{"formula": "VW₄In", "sg": "C2/m, #12", "xc": "ML-r²SCAN", "optical reflectivity R at 450 nm [%]": 53.7}
{"formula": "Sc₂HoNGe", "sg": "P4/mmm, #123", "xc": "ML-r²SCAN", "optical reflectivity R at 450 nm [%]": 36.8}
{"formula": "La8AsP3Se4", "sg": "R-3m", "xc": "ML-r2SCAN+rVV10", "optical reflectivity R at 450 nm [%]": 27.5}
{"formula": "Hf₂NbAg", "sg": "P4/mmm, #123", "xc": "ML-r²SCAN", "optical reflectivity R at 450 nm [%]": 49.0}
{"formula": "CaAu₆In₅", "sg": "C2/m, #12", "xc": "ML-r²SCAN", "optical reflectivity R at 450 nm [%]": 74.3}
{"formula": "Nb₃B₂AsO", "sg": "Cmcm, #63", "xc": "ML-r²SCAN", "optical reflectivity R at 450 nm [%]": 48.0}
{"formula": "Ta₈ZnBi₂P", "sg": "P4̄3m, #215", "xc": "ML-r²SCAN", "optical reflectivity R at 450 nm [%]": 52.8}
{"formula": "Hf₄SnAsN₂", "sg": "P6̄m2, #187", "xc": "ML-r²SCAN", "optical reflectivity R at 450 nm [%]": 51.8}